Calculated results with some random noise added

wurtzite AlN, C on N's site next to Ga on Al's site by approximate HSE06 => +1/0 thermodynamic level (from VBM) 0.63 eV
2H-MoS2, N on S's site next to Ta on Mo's site by approximate HSE06 => -1/-2 ionization level above the VBM 0.73 eV
rutile SnO2, interstitial H beside N substituting for O by approximate HSE06 => energy of the +2/+1 transition above the valence band top 1.1 eV
alpha-Al2O3, nearest-neighbour pair of interstitial Cu and the La_Al substitutional defect by approximate HSE06 (remark: La_Al–Cu_i(+2) is lower with its parts further apart) => ε(+2/+1) above the valence band maximum 2.92 eV
4H-SiC, Ga at a Si site next to a P_C substitution by approximate HSE06 (remark: at or just beyond a band edge in HSE06) => position of the +1/0 level above the VBM -0.3 eV
wurtzite BeO (P63mc), Li_Be substitution by approximate HSE06 => thermodynamic 0/-1 level above the valence band 0.81 eV
cubic diamond (C), one H atom in an interstitial position paired with Si at a site normally held by C at nearest-neighbour distance by approximate HSE06 (remark: Si_C–H_i(0) is lower with its parts further apart) => (+1/0) level measured from the valence band maximum 1.79 eV
wurtzite GaN, S on the N sublattice with Fe on the Ga sublattice as its nearest neighbour by approximate HSE06 => +1/0 level relative to the VBM 1.85 eV
HfZrO4 (Pc), first-neighbour pair formed by the N_O substitutional defect and a single Al atom replacing Hf, an ordered alloy by approximate HSE06 => +1/-2 ionization level above the VBM 2.62 eV
zinc-blende SiGe, one B atom in place of a host Ge atom and a vacancy on the Ge sublattice side by side, an ordered alloy by approximate HSE06 (remark: B_Ge–v_Ge(+1) can rearrange into a lower defect; B_Ge–v_Ge(0) can rearrange into a lower defect; at or just beyond a band edge in HSE06) => location of ε(+1/0) above the valence band edge -0.23 eV
monoclinic HfO2, C at an O site next to an extra, interstitial Cu atom by approximate HSE06 (remark: C_O–Cu_i(+5) may not be converged; the host may rearrange around C_O–Cu_i(+4); a level of C_O–Cu_i may be missing) => E(+5/+4) − E_VBM 2.42 eV
zinc-blende BN, complex of Si in place of one B atom and a vacant B site by approximate HSE06 => E(+1/0) − E_VBM 1.04 eV
MgO (Fm-3m), single O vacancy and a single B atom replacing Mg on neighbouring sites by approximate HSE06 (remark: B_Mg–v_O can rearrange into a lower defect) => +1/0 ionization level above the VBM 5.01 eV
cubic Y2O3 (Ia-3), complex of Ca replacing an Y atom and Ca on the Y site by approximate HSE06 (remark: the host may rearrange around Ca_Y–Ca_Y(+1)) => E(+1/0) − E_VBM 0.78 eV
monoclinic ZrO2 (P21/c), Ta occupying one Zr site directly beside the Zr monovacancy by approximate HSE06 (remark: the host may rearrange around Ta_Zr–v_Zr(+1); the host may rearrange around Ta_Zr–v_Zr(0)) => +1/0 level relative to the VBM 1.56 eV
cubic GaAs, one H atom in an interstitial position in the first coordination shell of a single S atom replacing As by approximate HSE06 => +2/0 charge-state transition energy above the VBM 0.67 eV
diamond cubic Si, 1NN complex of P occupying one Si site with the C_i defect by approximate HSE06 => 0/-1 thermodynamic level (from VBM) 0.08 eV
hexagonal La2O3, N substituting for O next to N in place of one O atom by approximate HSE06 (remark: a level of N_O–N_O may be missing) => +2/-2 charge-state transition energy above the VBM 2.57 eV
tetragonal SrTiO3, vacancy of Sr next to interstitial H by approximate HSE06 (remark: sensitive to the host's soft mode; the perfect host can distort, which the reference lacks; the host may rearrange around v_Sr–H_i(+1)) => thermodynamic charge transition level (+1/-1) from the valence band 0.44 eV
sinoite (Si2N2O), first-neighbour pair formed by N substituting for O and one F atom in place of a host O atom by approximate HSE06 (remark: F_O–N_O(-2) has rearranged away from the named sites) => energy of the 0/-2 transition above the valence band top 4.4 eV
β-Si3N4, Hf_Si-Hf_Si pair by approximate HSE06 => transition level for -1/-2 relative to the VBM 4.26 eV